A fitted model's guesses for real and hypothetical materials (not simulated directly)

ML-vdW-DF-cx run on CoFeSe4(001) slab in P21/c finished: E_vac − E_F = 5.00 eV
ML-PBEsol run on NbRh(023) slab in Cmm2 finished: E_vac − E_F = 4.43 eV
ML-r2SCAN run on HoCoGa in Pnma, (201) surface finished: E_vac − E_F = 3.60 eV
ML-r2SCAN run on Mn3N in Pmmn, (211) surface finished: E_vac − E_F = 3.87 eV
ML-r2SCAN run on Ca2Ru3Cr5(121) slab in Ibam finished: E_vac − E_F = 3.44 eV
ML-r2SCAN run on Pd4AgAu(131) slab in Cmmm finished: E_vac − E_F = 5.08 eV
ML-r2SCAN run on Ta3CdAg(10-10) slab in R-3c finished: E_vac − E_F = 4.22 eV
ML-r2SCAN run on Al2Si2Ge2IrN in P31m, (10-10) surface finished: E_vac − E_F = 4.50 eV
ML-r2SCAN run on Pd2PtIn in P4/mmm, (110) surface finished: E_vac − E_F = 4.58 eV
ML-r²SCAN+D4 run on Sc2HgSe6 in P-31m, (10-12) surface finished: E_vac − E_F = 5.60 eV
ML-r²SCAN+rVV10 run on TiMnAuP(001) slab in P4/nmm finished: E_vac − E_F = 4.67 eV
ML-PBEsol run on Ta3V3B4(111) slab in Amm2 finished: E_vac − E_F = 4.57 eV
ML-r²SCAN+rVV10 run on Ir2NiZn2(011) slab in Immm finished: E_vac − E_F = 4.78 eV
ML-r2SCAN run on Y3RhAu in P21/c, (11-1) surface finished: E_vac − E_F = 3.14 eV
ML-r2SCAN run on VPd5(001) slab in Cmmm finished: E_vac − E_F = 4.75 eV
ML-r2SCAN run on SrTiZn17(11-21) slab in P63cm finished: E_vac − E_F = 3.96 eV
ML-r2SCAN run on Co2FeB2(110) slab in P4/mbm finished: E_vac − E_F = 4.73 eV
ML-r2SCAN run on Al2Ga5(110) slab in I4/mmm finished: E_vac − E_F = 4.28 eV
ML-r2SCAN run on Cu4Pd3Ga2 in R-3m, (10-17) surface finished: E_vac − E_F = 4.68 eV
ML-r2SCAN run on Mo5Hg2In(100) slab in I4/mmm finished: E_vac − E_F = 4.32 eV
ML-r²SCAN+rVV10 run on Ni24Ir5(110) slab in I-43m finished: E_vac − E_F = 4.87 eV
ML-r2SCAN run on NbCo2B(001) slab in Pnma finished: E_vac − E_F = 4.43 eV
ML-r2SCAN run on Nb5Ge3C in P63/mcm, (11-20) surface finished: E_vac − E_F = 4.53 eV
ML-r2SCAN run on SrSc4Mg5(101) slab in P4/mmm finished: E_vac − E_F = 3.17 eV